Estimates, from a fitted model

compound | ML-estimated energy gap [electron-volts]
K$_{0.8}$Li$_{0.2}$MgBi: 0.05
CdCu$_{2}$Ge$_{3}$Li$_{2}$S$_{9}$: 2.35
Zn$_{0.85}$Ca$_{0.15}$O: 3.49
KO$_{7}$SiY$_{3}$: 6.13
Sn$_{0.96}$Te$_{0.04}$Cl$_{2}$: 3.51
Cu$_{1.85}$Zn$_{1.02}$Ba$_{0.04}$Sn$_{1.02}$S$_{4.07}$: 1.52
NaPSe$_{2}$: 2.07
As$_{3}$BBa$_{2}$Li$_{2}$: 1.31
CdSe$_{0.66}$S$_{0.34}$: 1.90
Na$_{0.94}$Ag$_{0.06}$FeS$_{2}$: 1.12
BaCu2Ge0.14Sn0.86Se4: 1.61
TbIn3S3.6Se2.4: 1.22
Co0.52Ni0.48TiO3: 2.26
N$_{7}$P$_{3}$Sr$_{3}$: 4.28
Zn$_{0.56}$Cd$_{2.44}$P$_{2}$: 0.81
Br$_{7}$Cs$_{2}$ErI$_{2}$Te: 2.34